Estimated by a model fitted to DFT

At the ML-HSE level, Al on Zr's site next to In on Zr's site in monoclinic ZrO2 (space group P21/c) (remark: shallow levels aren't counted) shows a (+1/0) charge transition level above the VBM of 0.47 eV. At the ML-HSE level, the As(N)–As(N) complex in wurtzite AlN (space group P6₃mc, No. 186) (remark: shallow levels aren't counted) shows a (+2/+1) charge transition level above the VBM of 1.8 eV. According to ML-estimated HSE, the Feᵢ–Liᵢ complex in monoclinic HfO₂ (space group P2₁/c, No. 14) (remark: shallow levels aren't counted) has a (+4/+3) charge transition level above the VBM of 1.6 eV. According to ML-HSE, the Liᵢ–Nᵢ complex in theta-Al₂O₃ (space group C2/m, No. 12) (remark: shallow levels aren't counted) has a (+2/+1) charge transition level above the VBM of 1.67 eV.